Estimates, from a fitted model

Columns: ML-estimated direct gap E_g^d [eV]; ML-estimated characteristic Debye temperature [K]; ML-estimated highest Raman-active frequency [cm-1]; ML-estimated melting point [K]
HgS4Sc2 is 1.39, 255, 370, 1600
GaN0.9O0.1 is 3.50, 587, 737, 2200
BiCl16Cs3Sn6Te is 3.25, 144, 290, 610
Mg2C is 2.84, 795, 405, 1800
RbSrAsS4 is 3.06, 205, 447, 1000
Cd3I2S2 (I213, no. 199) is 2.94, 151, 301, 960
La2EuGe2Te2Se4 is 1.06, 207, 220, 1300
Hg3P0.75As0.25F3 is 3.31, 135, 615, 590
CuSrTe3Y is 1.45, 190, 171, 1400
S3Sn is 2.31, 239, 441, 910
CdSe4W is 1.50, 163, 301, 1000
GeS0.74Se0.26 is 1.47, 254, 307, 870
Na2O6Pr2Zr is 5.04, 400, 682, 1900
Ba0.1Eu0.9Se3 (P-421m, no. 113) is 0.98, 195, 242, 1100
Ge0.2Sn0.8Se is 0.94, 189, 200, 900
Bi2Cl9Rb3 is 3.76, 157, 285, 850
(CH3NH3)3P2O9 is 7.46, 361, 3181, 480
AlInSb2 is 1.37, 244, 315, 950
Ga0.8In0.2As0.134Sb0.866 is 0.66, 257, 243, 930
HgLu2MnS6 is 1.86, 220, 374, 1400
Al2NiS4 is 1.82, 346, 517, 1500
Hg0.06Ba0.94Te (Fm-3m, no. 225) is 2.39, 163, 111, 1800
CaK2Sb2 is 1.15, 190, 206, 1100
Mn0.99Ag0.01O is 3.40, 501, 295, 2000
Co2O3 is 1.92, 619, 675, 1800
B2Se3 is 2.69, 204, 903, 760
SiTeZn is 1.81, 260, 412, 1100
AlO is 4.04, 656, 710, 1900
GdNaP2S10V3 is 1.51, 299, 546, 1300
GeTe0.9O0.1 is 0.40, 208, 256, 810
Br4CsGa is 4.84, 115, 269, 620
TlInTe1.9992S0.0408 is 0.96, 137, 203, 1000